Machine-learning estimates, not calculations

We ran ML-estimated r2SCAN+rVV10 on ScS(100) [Fm-3m] on an AlGaN2(100) [Pmc21] [wurtzite (11-20)] substrate (remark: this method failed a lab check: work of separation) and found that its interfacial work of separation is 2.44 J m-2.
When the K(110)/CaWO4(112) (scheelite type) interface is calculated with ML-estimated r2SCAN+rVV10 (remark: this method failed a lab check: a work of adhesion's change between two substrates), the interfacial work of separation is 0.64 J m-2.
When the Ga(010)/ZrO2(101) (tetragonal zirconia structure) interface is calculated with ML-estimated r2SCAN+rVV10 (remark: this method failed a lab check: a work of adhesion's change between two substrates), the interfacial work of separation is 0.63 J m-2.
We ran ML-estimated r2SCAN+rVV10 on Fd-3m LuRh2(110) on P63/mmc MnBi(10-10) and found that its interfacial work of separation is 2.6 J m-2.
We ran ML-estimated r2SCAN+rVV10 on YCrO3(100) [Pnma] on a Rb2TeCl6(110) [Fm-3m] substrate and found that its interfacial work of separation is 0.6 J m-2.
When PaAs(100) [Fm-3m] on a Th(111) [Fm-3m] substrate is calculated with ML-estimated r2SCAN+rVV10, the interfacial work of separation is 2.08 J m-2.
When I41/a CaWO4(112) on P63/mmc TlInS2(0001) is calculated with ML-estimated r2SCAN+rVV10, the interfacial work of separation is 0.3 J m-2.
When Bi2Ru2O7(111) [Fd-3m] on an Al(111) [Fm-3m] substrate is calculated with ML-estimated r2SCAN+rVV10, the interfacial work of separation is 3.29 J m-2.
When ScAl3N4(010) [Cm] [wurtzite (11-20)] on a K2Te(111) [Fm-3m] substrate is calculated with ML-estimated r2SCAN+rVV10, the interfacial work of separation is 0.5 J m-2.
When TaMoN(001) [P4/nmm] on a TaSi2(10-11) [P6422] substrate is calculated with ML-estimated r2SCAN+rVV10, the interfacial work of separation is 1.83 J m-2.
We ran ML-estimated r2SCAN+rVV10 on P4/mbm Hf3Si2(110) on Fm-3m Pt(111) and found that its interfacial work of separation is 6.26 J m-2.
When GeSe(001) [Pnma] on a ZnS(110) [F-43m] substrate is calculated with ML-estimated r2SCAN+rVV10, the interfacial work of separation is 0.42 J m-2.